Surrogate-model predictions

ML-predicted r2SCAN+rVV10 predicts that orthorhombic YGe(001)/cubic SrF2(111) (remark: this method failed a lab check: work of separation) has an ideal work of separation (W_sep) of 0.77 J/m2. ML-predicted r2SCAN+rVV10 predicts that orthorhombic CrB(010)/chalcopyrite AgGaTe2(101) (remark: this method failed a lab check: work of separation) has an ideal work of separation (W_sep) of 2.38 J/m2. ML-predicted r2SCAN+rVV10 predicts that tetragonal Zr3Ge(100)/cubic KNiF3(100) (remark: this method failed a lab check: work of separation) has an ideal work of separation (W_sep) of 1.44 J/m2. ML-predicted r2SCAN+rVV10 predicts that cubic ZnGa2O4(100)/SnSe(010) [Cmcm] has an ideal work of separation (W_sep) of 0.87 J/m2. ML-predicted r2SCAN+rVV10 gives AlB2-type YSi2(11-20)/tetragonal WSi2(110) an ideal work of separation (W_sep) of 2.6 J/m2. ML-predicted r2SCAN+rVV10 predicts that Pnma LaScO3(100) on R-3m RbHoO2(10-11) has an ideal work of separation (W_sep) of 1.12 J/m2. ML-predicted r2SCAN+rVV10 predicts that Fm-3m Cu(100) on Pnnm NiSb2(101) has an ideal work of separation (W_sep) of 1.99 J/m2. ML-predicted r2SCAN+rVV10 gives rhombohedral Pt2Te3(0001)/fcc Au(100) an ideal work of separation (W_sep) of 1.16 J/m2. ML-predicted r2SCAN+rVV10 gives cubic CuI(110)/pyrite-type PtAs2(110) an ideal work of separation (W_sep) of 1.07 J/m2. ML-predicted r2SCAN+rVV10 predicts that Pnma Ni3B(001) on Pbcn Mo2C(010) has an ideal work of separation (W_sep) of 4.97 J/m2. ML-predicted r2SCAN+rVV10 predicts that scheelite CaWO4(001)/CsCl-type TlCl(110) has an ideal work of separation (W_sep) of 0.34 J/m2. ML-predicted r2SCAN+rVV10 predicts that tetragonal NbTe4(111)/rhombohedral Y6WO12(11-20) (remark: this method failed a lab check: work of separation) has an ideal work of separation (W_sep) of 0.78 J/m2. ML-predicted r2SCAN+rVV10 gives monoclinic MoO2(010)/cubic LiZn(111) an ideal work of separation (W_sep) of 1.39 J/m2. ML-predicted r2SCAN+rVV10 gives A15 Nb3Te(110)/trigonal BaMg2As2(10-11) (remark: this method failed a lab check: work of separation) an ideal work of separation (W_sep) of 2.06 J/m2. ML-predicted r2SCAN+rVV10 predicts that hexagonal ZrNi3(0001)/cubic LaZn(100) has an ideal work of separation (W_sep) of 3.1 J/m2. ML-predicted r2SCAN+rVV10 predicts that hexagonal Nb4AlC3(0001)/D03 LaMg3(100) has an ideal work of separation (W_sep) of 2.41 J/m2. ML-predicted r2SCAN+rVV10 gives B2 TbMg(100)/CsCl-type NdCd(110) an ideal work of separation (W_sep) of 1.96 J/m2. ML-predicted r2SCAN+rVV10 predicts that I41/amd Sn(110) on P21/c As2Se3(010) (remark: this method failed a lab check: work of separation) has an ideal work of separation (W_sep) of 0.41 J/m2. ML-predicted r2SCAN+rVV10 gives Pm-3m YB6(111) on Fm-3m NdSe(100) an ideal work of separation (W_sep) of 1.34 J/m2. ML-predicted r2SCAN+rVV10 predicts that 4H-CdBr2(0001)/L-Mg2NF(100) has an ideal work of separation (W_sep) of 0.35 J/m2. ML-predicted r2SCAN+rVV10 predicts that P63/mmc Os(0001) on Pm-3m TbHg(111) has an ideal work of separation (W_sep) of 3.37 J/m2. ML-predicted r2SCAN+rVV10 predicts that hexagonal Pr(0001)/rhombohedral Ga2O3(0001) (remark: this method failed a lab check: work of separation) has an ideal work of separation (W_sep) of 2.59 J/m2. ML-predicted r2SCAN+rVV10 predicts that CsCl-type LiTl(111)/rock-salt TbN(100) (remark: this method failed a lab check: work of separation) has an ideal work of separation (W_sep) of 1.11 J/m2. ML-predicted r2SCAN+rVV10 gives rhombohedral Bi4Se3(0001)/CrB-type NiB(111) an ideal work of separation (W_sep) of 0.84 J/m2. ML-predicted r2SCAN+rVV10 predicts that hexagonal MoC(10-10)/C15 YPt2(110) has an ideal work of separation (W_sep) of 3.67 J/m2. ML-predicted r2SCAN+rVV10 gives hexagonal PtSb(10-11)/fcc Co(111) an ideal work of separation (W_sep) of 2.9 J/m2. ML-predicted r2SCAN+rVV10 predicts that I-42m V3S(110) on Fd-3m ScNi2(100) has an ideal work of separation (W_sep) of 3.07 J/m2. ML-predicted r2SCAN+rVV10 gives fcc Ag(111)/C15 ScNi2(111) an ideal work of separation (W_sep) of 3.02 J/m2. ML-predicted r2SCAN+rVV10 gives orthorhombic LaFeO3(100)/tetragonal ZnSnP2(110) an ideal work of separation (W_sep) of 1.41 J/m2. ML-predicted r2SCAN+rVV10 gives P4/mbm Nb3Si2(110) on P63/mmc Sm(0001) an ideal work of separation (W_sep) of 3.4 J/m2. ML-predicted r2SCAN+rVV10 gives I4/mmm TiGa3(112) on Fm-3m CdF2(110) (remark: this method failed a lab check: work of separation) an ideal work of separation (W_sep) of 1.3 J/m2. ML-predicted r2SCAN+rVV10 predicts that Pnma Ru4Si3(001) on Pnma BaCu2Se2(100) (remark: this method failed a lab check: work of separation) has an ideal work of separation (W_sep) of 2.55 J/m2.